ML-r2SCAN+U predicts that orthorhombic lead cobalt rhenium oxide Pb2CoReO6 (Cmc2_1, #36) has an estimated energy gap of 1.6 eV. ML-HSE predicts that monoclinic strontium tin telluride SrSnTe3 (C2/m, #12) has an estimated energy gap of 0.8 eV. ML-HSE gives a La-for-Hg substitution in tetragonal magnesium mercury cadmium selenide MgHgCd2Se4 (I-42m, #121) (remark: further charges may be stable) a trap level Et − Ev (0/+) of 1.6 eV. ML-r²SCAN predicts that one nickel and one rhodium atom with their lattice sites swapped in monoclinic nickel rhodium silicide NiRh3Si4 (P2_1/m, #11) (charge: 0) has an energy cost of swapping two nearby atoms of 0.0 eV. ML-r²SCAN gives amorphous 62.4SiO2·31.7GeO2·5.8Al2O3 (remark: a learned potential made the glass) a DC dielectric constant of 4.6. ML-r²SCAN predicts that Pb2(SO4)F2 (C2/c) has an effective mass of electrons of 0.9 m_0. ML-r2SCAN+rVV10 gives Au(001) on NiSi(011) (MnP structure) (remark: this method failed a lab check) an ideal work of separation of 2.7 J/m². ML-r²SCAN gives one oxygen and one barium atom with their lattice sites swapped in monoclinic Ba2LaSbO6 (C2/m, #12) (charge: 0) an energy cost of swapping two nearby atoms of 7.4 eV.